# Estimates from a network trained on simulations (not simulated directly)

Q: What does ML-r²SCAN+rVV10 give for I-4 Ni3P(110) on P63/mcm Nb5N6(10-12) (remark: this method failed a lab check)?
A: The work of separation is 2.6 J/m².

Q: What does ML-r2SCAN meta-GGA give for Ge6 Nb1(100) (No. 2)?
A: The work function is 4.7 eV.

Task: estimate the ML-r2SCAN meta-GGA result for Ge1 Hf2 Ni3(11-20) (No. 194).
Answer: surface energy 2.1 J/m²

Q: What does ML-r²SCAN with HSE06 band edges give for the F_O defect in Nb2 O8 Zn1 Zr1 (No. 3) (growth conditions giving the lowest defect formation energy) (remark: further charges may be stable)?
A: The formation energy with Fermi level in mid gap is -1.0 eV.

Task: estimate the ML-r²SCAN with HSE06 band edges result for the Al_Mg defect in B2 C2 Mg1 (No. 64) (remark: further charges may be stable).
Answer: transition level above valence band (+1/0) 1.8 eV

Q: What does ML-r2SCAN meta-GGA give for O2 Pb1 S2 Sr1 Zn2 (No. 156)?
A: The formation energy is -1.6 eV per atom.

Q: What does ML-HSE06 on a learned potential's paths give for H vacancy diffusion in BiO(HCO3) (No. 12) (ion charge: 2, path: the easiest)?
A: The migration barrier is 0.9 eV.

Q: What does ML-r2SCAN meta-GGA give for B1 Cs1 P2 Rb2 (No. 15)?
A: The electronic permittivity by r2SCAN is 4.0.

Task: estimate the ML-r2SCAN meta-GGA result for the Fe_Nb + Nb_Fe antisite pair in Fe2 N1 Nb4 (No. 227) (charge: 0).
Answer: energy to exchange two nearby atoms 1.0 eV

Task: estimate the ML-r2SCAN meta-GGA result for Br-doped Pt at 850 K.
Answer: free energy of segregation to grain boundaries -0.9 eV

Q: What does ML-r2SCAN meta-GGA give for Ta3AlV2Ga2 (R3m)?
A: The estimated band gap is 0.0 eV.

Task: estimate the ML-r2SCAN meta-GGA result for K3 O8 P2 Yb1 (No. 12).
Answer: electron effective mass 39 electron masses

Q: What does ML-r²SCAN+rVV10 give for the Nb(110)/monolayer PtS2 contact?
A: The unrelaxed work of separation is 5.1 J/m².

Task: estimate the ML-r2SCAN meta-GGA result for Fe3 Mg16 Mn2 Zn6 Zr3 (No. 11).
Answer: bulk modulus 59 GPa

Task: estimate the ML-HSE06+SOC result for a GaAs/Zn0.75Mg0.25S0.5Se0.5 heterostructure on a (001) InP substrate (remark: this method failed a lab check).
Answer: electron barrier from the first layer into the second 0.5 eV

Q: What does ML-HSE06+SOC give for a ZnCdSe (68.75% Zn)/In0.9375Ga0.0625As0.9375Sb0.0625 heterostructure on a (110) GaAs substrate (remark: this method failed a lab check)?
A: The electron barrier from the first layer into the second is -0.4 eV.

Task: estimate the ML-r²SCAN with HSE06 band edges result for the Li_Mg defect in Li2 Mg1 S4 Sn1 (No. 82) (growth conditions giving the lowest defect formation energy) (remark: further charges may be stable).
Answer: formation energy with Fermi level in mid gap 0.4 eV

Q: What does ML-r2SCAN meta-GGA give for the neutral Vac_V defect in C2 Sc1 V1 (No. 166) (V-rich conditions)?
A: The formation energy is 5.2 eV.

Task: estimate the ML-HSE06 hybrid DFT result for Ag3 Au1 Se2 (No. 214).
Answer: estimated band gap 0.7 eV

Q: What does ML-r²SCAN+rVV10 give for hexagonal TiSe(10-10) on tetragonal WO3(001) (remark: this method failed a lab check)?
A: The work of separation is 1.2 J/m².

Task: estimate the ML-r2SCAN meta-GGA result for Cs3 O14 V5 (No. 2).
Answer: formation energy -2.6 eV per atom

Task: estimate the ML-r²SCAN+rVV10 result for amorphous Ge24Te65Sb11 (remark: a learned potential made the glass).
Answer: formation energy 0.1 eV/atom

Task: estimate the ML-r²SCAN with hybrid band edges result for a SiGe channel with a Ta0.8Mg0.2O2.2 dielectric (remark: a learned potential made the glass; this method failed a lab check).
Answer: electron barrier 1.2 eV

Q: What does ML-r²SCAN+rVV10 give for Sb2S3 (P-3m1) (temperature: 300)?
A: The mean lattice thermal conductivity with one isotope of each element at 300 K by the Boltzmann equation in r2SCAN is 1.8 W/(m K).